Estimated by a model fitted to DFT

Task: estimate the ML-estimated HSE06 result for a pair made of N incorporated on the O sublattice and Ga incorporated on the Al sublattice in theta-alumina in No. 12.
Answer: complex binding energy ((Ga_Al–N_O)^{×} from Ga_Al^{×} + N_O^{×}, energy released on pairing) 0.05 eV

Task: estimate the estimated HSE06 result for a pair made of a substitutional Sn dopant and a substitutional Si dopant in diamond (carbon).
Answer: complex binding energy ((Si_C–Sn_C)^{•} from Si_C^{×} + Sn_C^{×} + h⁺, energy released on pairing) -2 eV

Q: What does ML-HSE06 give for a pair made of Co in an interstitial position and C incorporated on the Ge sublattice in rutile germanium dioxide?
A: The complex binding energy ((C_Ge–Co_i)^{•} from C_Ge^{×} + Co_i^{•}, energy released on pairing) is 1.26 eV.

Task: estimate the ML-estimated HSE06 result for a pair made of Ga incorporated on the C sublattice and Be incorporated on the Si sublattice in 4H-silicon carbide.
Answer: complex binding energy ((Be_Si–Ga_C)^{•} from Be_Si^{×} + Ga_C^{•}, energy released on pairing) 3.1 eV

Task: estimate the ML-predicted HSE06 result for a pair made of N in an interstitial position and Mg incorporated on the Zn sublattice in ZnTe (zinc telluride) in No. 216.
Answer: complex binding energy (p-type limit, EF = Ev, energy released on pairing) 0.3 eV

Q: What does estimated HSE06 give for a pair made of Re incorporated on the In sublattice and F incorporated on the O sublattice in InGaZnO4 (IGZO) in No. 10 (modeled as an ordered alloy)?
A: The complex binding energy (neutral pair from neutral constituents, energy released on pairing) is 0.11 eV.

Task: estimate the ML-HSE06 result for a pair made of Zr incorporated on the Si sublattice and Na incorporated on the Si sublattice in beta-silicon nitride.
Answer: complex binding energy ((Na_Si–Zr_Si)′′′ from Na_Si′′′ + Zr_Si^{×}, energy released on pairing) 0.33 eV

Task: estimate the ML-HSE06 result for a pair made of Zn incorporated on the Ga sublattice and P incorporated on the In sublattice in CuAu-type InGaAs2 (modeled as an ordered alloy).
Answer: complex binding energy (neutral pair from neutral constituents, energy released on pairing) 1.07 eV

Q: What does surrogate HSE06 give for a pair made of Si incorporated on the O sublattice and Cu incorporated on the Ga sublattice in monoclinic gallium oxide?
A: The complex binding energy ((Cu_Ga–Si_O)^{•} from Cu_Ga′ + Si_O^{••}, energy released on pairing) is 3.13 eV.

Task: estimate the estimated HSE06 result for C on W's site next to Ta on W's site in 2H-WSe2 in P63/mmc.
Answer: complex binding energy ((C_W–Ta_W)^{×} from C_W^{×} + Ta_W′ + h⁺, energy released on pairing) 0.37 eV

Q: What does ML-predicted HSE06 give for a pair made of H in an interstitial position and As incorporated on the Mg sublattice in periclase (magnesium oxide)?
A: The complex binding energy (neutral pair from neutral constituents, energy released on pairing) is 3.21 eV.

Q: What does ML-estimated HSE06 give for Mg on Al's site next to interstitial Mn in zinc-blende AlAs in F-43m?
A: The complex binding energy ((Mg_Al–Mn_i)^{×} from Mg_Al′ + Mn_i^{•}, energy released on pairing) is 0.65 eV.

Task: estimate the ML-estimated HSE06 result for a pair made of F in an interstitial position and S incorporated on the N sublattice in wurtzite gallium nitride in No. 186.
Answer: complex binding energy (neutral pair from neutral constituents, energy released on pairing) 3.19 eV

Q: What does surrogate HSE06 give for a pair made of Mg incorporated on the Si sublattice and Hf incorporated on the Si sublattice in sinoite (disilicon dinitride oxide)?
A: The complex binding energy (neutral pair from neutral constituents, energy released on pairing) is 0.82 eV.

Q: What does ML-estimated HSE06 give for a pair made of Mn in an interstitial position and Te incorporated on the O sublattice in cubic yttrium oxide?
A: The complex binding energy (neutral pair from neutral constituents, energy released on pairing) is 0.43 eV.

Q: What does estimated HSE06 give for a pair made of Na in an interstitial position and a substitutional Se dopant in silicon-I?
A: The complex binding energy ((Se_Si–Na_i)^{×} from Se_Si^{×} + Na_i^{•} + e⁻, energy released on pairing) is 0.57 eV.

Task: estimate the ML-predicted HSE06 result for a pair made of P incorporated on the Se sublattice and N incorporated on the Se sublattice in cubic zinc selenide.
Answer: complex binding energy (p-type limit, EF = Ev, energy released on pairing) 0.92 eV

Q: What does surrogate HSE06 give for a pair made of I incorporated on the O sublattice and C incorporated on the Ti sublattice in anatase titanium dioxide?
A: The complex binding energy ((C_Ti–I_O)^{••••••} from C_Ti^{•} + I_O^{•••••}, energy released on pairing) is 1.75 eV.

Task: estimate the surrogate HSE06 result for Na on In's site next to Ti on In's site in bixbyite In2O3 in Ia-3.
Answer: complex binding energy (Fermi level at the host's own trapped hole's level, energy released on pairing) 0.18 eV

Q: What does ML-HSE06 give for a pair made of Zn incorporated on the B sublattice and Al incorporated on the B sublattice in h-boron nitride?
A: The complex binding energy ((Al_B–Zn_B)^{×} from Al_B^{×} + Zn_B^{×}, energy released on pairing) is 0.33 eV.

Task: estimate the ML-predicted HSE06 result for Fe on Al's site next to I on N's site in wurtzite AlN in P63mc.
Answer: complex binding energy ((Fe_Al–I_N)^{×} from Fe_Al′ + I_N^{•}, energy released on pairing) 1.63 eV

Task: estimate the ML-HSE06 result for a pair made of Li incorporated on the Hf sublattice and Al incorporated on the Zr sublattice in HfZrO4 (HZO) in No. 7 (modeled as an ordered alloy).
Answer: complex binding energy ((Al_Zr–Li_Hf)′′ from Al_Zr′ + Li_Hf′, energy released on pairing) 0.71 eV

Task: estimate the ML-estimated HSE06 result for a pair made of the Si self-interstitial and B incorporated on the Si sublattice in zincblende SiGe (modeled as an ordered alloy).
Answer: complex binding energy (neutral pair from neutral constituents, energy released on pairing) 1.46 eV

Task: estimate the ML-estimated HSE06 result for a pair made of the O self-interstitial and P incorporated on the O sublattice in alpha-quartz silica.
Answer: complex binding energy (n-type limit, EF = Ec, energy released on pairing) -0.64 eV

Q: What does estimated HSE06 give for As on In's site next to Cd on In's site in zinc-blende InP in F-43m?
A: The complex binding energy ((As_In–Cd_In)^{•} from As_In^{••} + Cd_In′, energy released on pairing) is 0.65 eV.

Q: What does estimated HSE06 give for a pair made of Na in an interstitial position and F incorporated on the O sublattice in monoclinic zirconia in No. 14?
A: The complex binding energy ((F_O–Na_i)^{••} from F_O^{•} + Na_i^{•}, energy released on pairing) is -0.13 eV.

Task: estimate the surrogate HSE06 result for a pair made of P incorporated on the Hf sublattice and N incorporated on the O sublattice in HfSiO4 (hafnium silicate) in No. 141.
Answer: complex binding energy (neutral pair from neutral constituents, energy released on pairing) 3.92 eV

Task: estimate the ML-HSE06 result for interstitial F next to interstitial Na in monoclinic HfO2 in P21/c.
Answer: complex binding energy (n-type limit, EF = Ec, energy released on pairing) 0.31 eV

Task: estimate the ML-predicted HSE06 result for a pair made of La incorporated on the Sn sublattice and Cu incorporated on the Sn sublattice in tetragonal rutile tin dioxide.
Answer: complex binding energy (EF = Ev + Eg/2, energy released on pairing) 0.62 eV

Task: estimate the ML-estimated HSE06 result for Ca on Be's site next to Li on Be's site in wurtzite BeO in P63mc.
Answer: complex binding energy (p-type limit, EF = Ev, energy released on pairing) 0.49 eV

Task: estimate the ML-HSE06 result for a pair made of N incorporated on the S sublattice and Hf incorporated on the W sublattice in 2H-tungsten disulfide in No. 194.
Answer: complex binding energy (n-type limit, EF = Ec, energy released on pairing) -0.91 eV

Q: What does ML-HSE06 give for a pair made of Li in an interstitial position and a substitutional S dopant in diamond-cubic germanium in No. 227?
A: The complex binding energy ((S_Ge–Li_i)′ from S_Ge^{×} + Li_i^{•} + 2 e⁻, energy released on pairing) is 0.65 eV.